rock salt NiO, Cl(O) center
functional: ML-DD-RSH-CAM
remark: further charges may be stable
transition level above valence band (+1/0): 4.68 eV